Estimated by a model fitted to DFT

Calculations on PbFCl-type BaHBr(001)/sillenite Bi₁₂SiO₂₀(100) with surrogate r²SCAN+rVV10 yield an ideal work of separation (W_sep) of 0.4 J m-2. With surrogate r²SCAN+rVV10, we obtain for P-62m TaN(11-20) on P4/mmm TaRu(101) an ideal work of separation (W_sep) of 4 J m-2. With surrogate r²SCAN+rVV10, we obtain for orthorhombic LaScO₃(100)/orthorhombic BaZnF₄(010) an ideal work of separation (W_sep) of 1.1 J m-2. Calculations on cubic ThN(100)/anti-ThCr2Si2-type Gd₂BiO₂(001) with surrogate r²SCAN+rVV10 yield an ideal work of separation (W_sep) of 2 J m-2. Calculations on P6/mmm LaGa2(10-11) on Fm-3m SnTe(100) with surrogate r²SCAN+rVV10 (remark: this method failed a lab check: work of separation) yield an ideal work of separation (W_sep) of 1.1 J m-2. With surrogate r²SCAN+rVV10, we obtain for orthorhombic Fe₃C(010)/hexagonal Ni₃N(0001) an ideal work of separation (W_sep) of 4.7 J m-2. With surrogate r²SCAN+rVV10, we obtain for orthorhombic AlGaN₂(100) [wurtzite (11-20)]/α-BiTaO₄(010) an ideal work of separation (W_sep) of 1.8 J m-2. With surrogate r²SCAN+rVV10, we obtain for rhombohedral Bi(01-12)/tetragonal HgCdTe₂(112) [zincblende (110)] (remark: this method failed a lab check: work of separation) an ideal work of separation (W_sep) of 0.4 J m-2. With surrogate r²SCAN+rVV10, we obtain for cubic NdSe(100)/rhombohedral PdCoO₂(0001) an ideal work of separation (W_sep) of 3.8 J m-2. With surrogate r²SCAN+rVV10, we obtain for P63/m PrBr3(10-11) on P4/nmm LaOCl(001) an ideal work of separation (W_sep) of 0.4 J m-2. Calculations on In(101) on Pt-ended PtCoO2(0001) (delafossite structure) with surrogate r²SCAN+rVV10 (remark: this method has passed no lab check, and failed one on pairs that react) yield a separation work of 4.1 J m-2. With surrogate r²SCAN+rVV10, we obtain for tetragonal W₅Si₃(110)/hexagonal LaZn₅(11-21) an ideal work of separation (W_sep) of 3.1 J m-2. Calculations on cubic ThN(111)/cubic Nb₃Pt(100) with surrogate r²SCAN+rVV10 yield an ideal work of separation (W_sep) of 3.5 J m-2. Calculations on MgB-terminated MgB₂(10−14) (aluminium diboride structure) covered by Pt(111) with surrogate r²SCAN+rVV10 (remark: this method has passed no lab check, and failed one on pairs that react) yield a separation work of 3.8 J m-2. Calculations on LaAlO₃(10−14) (rhombohedral perovskite structure) covered by NiAl(110) with surrogate r²SCAN+rVV10 (remark: this method failed a lab check: a work of adhesion's change between two substrates) yield a separation work of 1.6 J m-2. Calculations on body-centered tetragonal In(001)/TaN(10-11) (P-62m) with surrogate r²SCAN+rVV10 yield an ideal work of separation (W_sep) of 1.6 J m-2.